Surrogate-model predictions

estimated r2SCAN+rVV10 gives orthorhombic BaAg2(011) covered by α2-Ti3Al(0001) an ideal work of separation of 1.93 J/m2.
estimated r2SCAN+rVV10 gives tetragonal BaSrTi2O6(100) [perovskite (110)] covered by orthorhombic K2PtS2(001) an ideal work of separation of 0.37 J/m2.
estimated r2SCAN+rVV10 gives tetragonal MgF2(100) covered by L12 NbIr3(110) (remark: this method failed a lab check: work of separation) an ideal work of separation of 0.82 J/m2.
estimated r2SCAN+rVV10 gives hexagonal MoSe2(0001) covered by cubic RbF(100) an ideal work of separation of 0.25 J/m2.
estimated r2SCAN+rVV10 gives Pm-3m YbPd(110) on Fddd Ag2SO4(111) (remark: this method failed a lab check: work of separation) an ideal work of separation of 2.47 J/m2.
estimated r2SCAN+rVV10 gives zinc-blende AlSb(110) covered by orthorhombic Ge2ON2(110) an ideal work of separation of 1.41 J/m2.
estimated r2SCAN+rVV10 gives Heusler Co2FeGa(111) covered by monoclinic Ir4Si5(001) an ideal work of separation of 4.59 J/m2.
estimated r2SCAN+rVV10 gives cubic LaSe(100) covered by rutile RuO2(101) an ideal work of separation of 2.77 J/m2.
estimated r2SCAN+rVV10 predicts that trigonal CaCd2P2(0001) covered by hexagonal LaSeF(10-12) has an ideal work of separation of 0.92 J/m2.
estimated r2SCAN+rVV10 predicts that trigonal CdAs2O6(10-11) covered by fcc Cu(111) (remark: this method failed a lab check: work of separation) has an ideal work of separation of 1.19 J/m2.
estimated r2SCAN+rVV10 predicts that cubic TiNiSn(110) covered by tetragonal AgInS2(101) has an ideal work of separation of 1.94 J/m2.
estimated r2SCAN+rVV10 predicts that tetragonal Ta2Si(112) covered by hexagonal WN(0001) has an ideal work of separation of 5.96 J/m2.
estimated r2SCAN+rVV10 gives Pnma Pt2Ge3(100) on Pmmn CuTe(001) an ideal work of separation of 1 J/m2.
estimated r2SCAN+rVV10 gives tetragonal Ta2Ni(211) covered by cubic PrB6(111) an ideal work of separation of 3.61 J/m2.
estimated r2SCAN+rVV10 predicts that hexagonal Co(0001) covered by cubic PdCu3(111) has an ideal work of separation of 3.47 J/m2.
estimated r2SCAN+rVV10 predicts that tetragonal PtS(101) covered by cubic Mo3Ge(110) (remark: this method failed a lab check: work of separation) has an ideal work of separation of 3.04 J/m2.
estimated r2SCAN+rVV10 predicts that orthorhombic Ag2GeS3(100) covered by hexagonal LiPd(10-10) (remark: this method failed a lab check: work of separation) has an ideal work of separation of 1.42 J/m2.
estimated r2SCAN+rVV10 gives tetragonal Nb5Se4(110) covered by orthorhombic LaRh(010) an ideal work of separation of 1.27 J/m2.
estimated r2SCAN+rVV10 gives L10 MnPt(001) covered by orthorhombic TiSi(110) an ideal work of separation of 3.24 J/m2.
estimated r2SCAN+rVV10 gives Pb(001) on molybdenum disilicide-type WSi2(001) (remark: this method has passed no lab check, and failed one on pairs that react) an ideal work of separation of 1.5 J/m2.
estimated r2SCAN+rVV10 gives Re(0001) on C49-type ZrSi2(001) (remark: this method has passed no lab check, and failed one on pairs that react) an ideal work of separation of 4.11 J/m2.
estimated r2SCAN+rVV10 predicts that Fm-3m TiN(100) on C2/m Hf2Te(100) has an ideal work of separation of 1.64 J/m2.
estimated r2SCAN+rVV10 gives P-31m Ta2N(0001) on P63/mmc V2GaC(0001) an ideal work of separation of 6.64 J/m2.
estimated r2SCAN+rVV10 gives Fm-3m Pt(111) on Pnma LaRhO3(110) (remark: this method failed a lab check: work of separation) an ideal work of separation of 2.21 J/m2.